Output of a DFT surrogate for known or invented materials (not simulated directly).

crystal, symmetry, theory, resistivity at 300 K [μΩ cm]
MoZnTa2, I4/mmm, ML-r²SCAN, 24.2
tetragonal Ba4Sc3Ge6Pd7Au4, "I-4m2, no. 119", ML-r²SCAN, 56
tetragonal RhCaSi3, "I4mm, no. 107", ML-PBEsol+SOC, 29.1
cubic Tl3Zn2Mo2As6Rh10, "P-43m, no. 215", ML-r²SCAN, 85
tetragonal BiPd5Si, "P4/mmm, no. 123", ML-r²SCAN, 19.2
trigonal ordered GdMg1.5Zn0.5Co, "P-3m1, no. 164", ML-PBEsol+SOC, 59
monoclinic Au2Zr2C3, "C2/m, no. 12", ML-r²SCAN, 29.7
tetragonal Nb3N4, "I4/mmm, no. 139", ML-r²SCAN, 63
monoclinic Al3AgLa3, "C2/m, no. 12", ML-r²SCAN, 160
monoclinic Sn2CoNaCs2, "P2/m, no. 10", ML-PBEsol+SOC, 135
monoclinic Zr3Mg2Y2Na2N7, "Cm, no. 8", ML-r²SCAN, 28.4
tetragonal Au2Fe, "I4/mmm, no. 139", ML-r²SCAN, 7.2
Zr5Pd2, C2/c, ML-r²SCAN, 188
orthorhombic V2Ta3Mg5SiB12, "Imma, no. 74", ML-PBEsol+SOC, 23.3
YPtSn, F222, ML-PBEsol, 80
AuZn10Al2, Fmmm, ML-r²SCAN, 12.0